* Mg6SeO5 (P-4m2): ML-HSE06 estimated electronic band gap 3.7 eV
* C15H16O4 (P21): ML-HSE06 estimated electronic band gap 4.4 eV
* bismuth sodium sulfide (BiNa2S4) (Imma, #74): ML-HSE06 estimated electronic band gap 1.3 eV
* MgS2Sb (R-3m, #166): ML-HSE06 estimated electronic band gap 0.0 eV
* ruthenium osmium telluride (RuOsTe4) (P2_12_12_1, #19): ML-DD-RSH-CAM with spin-orbit coupling estimated electronic band gap 0.8 eV
* La3AsTe3 (P63/m): ML-HSE06 estimated electronic band gap 0.8 eV
* lead osmium oxide (Pb2Os3O8) (P2/m, #10): ML-HSE06 estimated electronic band gap 0.4 eV
* AsO7Sn2V (Cm, #8): ML-HSE06 estimated electronic band gap 2.9 eV
* YZnPtAu2 intermetallic (I-4m2, #119): ML-HSE06 estimated electronic band gap 0.0 eV
* C14H16O4S2Si (P-1): ML-HSE06 estimated electronic band gap 3.6 eV
* B2HfMg5O10 (P2/m, #10): ML-HSE06 estimated electronic band gap 5.6 eV
* KSnVCl6 (P312): ML-HSE06 estimated electronic band gap 1.5 eV